Values estimated by a neural network for materials that may not exist

[ML-r2SCAN meta-GGA] Ce5 Mo2 Rh2 (space group P4332, cubic): ε1 at 633 nm = -1.7
[ML-r2SCAN meta-GGA] Co1 Si1 V6 (space group Pm-3, cubic): ε1 at 633 nm = -10.3
[ML-r2SCAN meta-GGA] Mg15Co2PtAu12 (space group P4/mmm): ε1 at 633 nm = -23.3
[ML-r2SCAN meta-GGA] SrCaMgScTl (space group C222): ε1 at 633 nm = -4.6
[ML-r2SCAN meta-GGA] Au2 O5 Pt2 Zr1 (space group P-3m1, trigonal): ε1 at 633 nm = 5.8
[ML-r2SCAN meta-GGA] La1 Rh3 Si2 (space group P6/mmm, hexagonal): ε1 at 633 nm = -3.1
[ML-r2SCAN meta-GGA] Hg2 Mg12 Pd6 Si5 (space group Pnma, orthorhombic): ε1 at 633 nm = -2.7
[ML-r2SCAN+rVV10] ScSe (space group P-6m2): ε1 at 633 nm = 3.5
[ML-r2SCAN meta-GGA] Ca1 Ge15 Mg4 (space group P4/mmm, tetragonal): ε1 at 633 nm = -33.9
[ML-r2SCAN meta-GGA] Ni9Au2O13 (space group Cm): ε1 at 633 nm = 2.7
[ML-r2SCAN meta-GGA] Ag1 Ca2 In8 (space group P4/mmm, tetragonal): ε1 at 633 nm = -24.7
[ML-r2SCAN meta-GGA] Ca3 In3 Pt1 Si2 (space group P-62m, hexagonal): ε1 at 633 nm = 4.9